Estimated by a model fitted to DFT

With ML-r²SCAN+rVV10, we obtain for P6/mmm LaZn5(11-21) on P63/mmc TiSe(10-10) a work of separation of 1.5 J/m². With ML-r²SCAN+rVV10, we obtain for monoclinic Pt6Si5(001) on a monoclinic Nb6C5(11-1) substrate a work of separation of 3.5 J/m².